According to an ML model of a learned potential, amorphous As35Si7Se32Te26 has a ρ_mass of 4.49 g/cm³.

At the ML model of a learned potential level, melt-quenched amorphous Ge0.31Si0.12Se0.57 shows a ρ_mass of 4.04 g/cm³.

At the ML model of a learned potential level, melt-quenched amorphous Si0.16As0.26Te0.03Se0.55 shows a ρ_mass of 3.70 g/cm³.

According to an ML model of a learned potential, amorphous Si55Ti45 oxynitride with 22% N has a ρ_mass of 3.15 g/cm³.

At the ML model of a learned potential level, melt-quenched amorphous Ga0.15As0.41Se0.14S0.3 shows a ρ_mass of 3.91 g/cm³.

According to an ML model of a learned potential, amorphous As26Ge16Ga20S38 has a ρ_mass of 3.90 g/cm³.

According to an ML model of a learned potential, melt-quenched amorphous Y0.58Si0.24Sc0.18O1.62 has a ρ_mass of 4.37 g/cm³.

According to an ML model of a learned potential, melt-quenched amorphous Mg0.59Si0.34Ti0.07O1.41 has a ρ_mass of 2.82 g/cm³.

At the ML model of a learned potential level, melt-quenched amorphous Si0.43La0.31Al0.22Ta0.04O1.755 shows a ρ_mass of 4.04 g/cm³.

According to an ML model of a learned potential, melt-quenched amorphous Si0.22Se0.78 has a ρ_mass of 3.39 g/cm³.

According to an ML model of a learned potential, melt-quenched amorphous Ge0.26Te0.66Se0.08 has a ρ_mass of 5.19 g/cm³.

At the ML model of a learned potential level, melt-quenched amorphous Si0.48Al0.44Y0.08O1.74 shows a ρ_mass of 2.69 g/cm³.

According to an ML model of a learned potential, melt-quenched amorphous silicon strontium scandium oxynitride (Sr/(Si+Sr+Sc) = 0.24, Sc/(Si+Sr+Sc) = 0.1, N/(N+O) = 0.3) has a ρ_mass of 3.23 g/cm³.

According to an ML model of a learned potential, melt-quenched amorphous silicon yttrium lanthanum oxynitride (Y/(Si+Y+La) = 0.26, La/(Si+Y+La) = 0.09, N/(N+O) = 0.17) has a ρ_mass of 3.65 g/cm³.

At the ML model of a learned potential level, amorphous Mg49Si21Sc21Ti9 oxide shows a ρ_mass of 3.16 g/cm³.

According to an ML model of a learned potential, melt-quenched amorphous Ga0.15Te0.85 has a ρ_mass of 5.58 g/cm³.

At the ML model of a learned potential level, melt-quenched amorphous Sb0.41Se0.4S0.19 shows a ρ_mass of 4.87 g/cm³.

At the ML model of a learned potential level, melt-quenched amorphous Ge0.14Te0.7Se0.16 shows a ρ_mass of 5.25 g/cm³.

According to an ML model of a learned potential, melt-quenched amorphous aluminum silicon oxynitride (Si/(Al+Si) = 0.44, N/(N+O) = 0.25) has a ρ_mass of 2.78 g/cm³.

At the ML model of a learned potential level, melt-quenched amorphous yttrium silicon tantalum oxynitride (Si/(Y+Si+Ta) = 0.39, Ta/(Y+Si+Ta) = 0.15, N/(N+O) = 0.23) shows a ρ_mass of 4.91 g/cm³.

At the ML model of a learned potential level, melt-quenched amorphous Si0.12Se0.88 shows a ρ_mass of 3.73 g/cm³.

At the ML model of a learned potential level, melt-quenched amorphous Ge0.19Si0.2Te0.39Se0.22 shows a ρ_mass of 4.28 g/cm³.

According to an ML model of a learned potential, melt-quenched amorphous Ga0.47Te0.53 has a ρ_mass of 5.04 g/cm³.

At the ML model of a learned potential level, melt-quenched amorphous Ga0.14As0.28Se0.58 shows a ρ_mass of 4.43 g/cm³.